Approximate values from a learned model for materials that may not exist (not simulated directly):

1. Ba5OF8 [P-1, #2]: ML-r2SCANh density 4.85 g/cm3